Estimated by a model fitted to DFT

1. polar orthorhombic HfO2, Ta_Hf-Ni_i pair: ML-predicted HSE06 binding energy (positive if they attract) (Ta_Hf(-3) + Ni_i(0) → Ta_Hf–Ni_i(-3)) 1.1 eV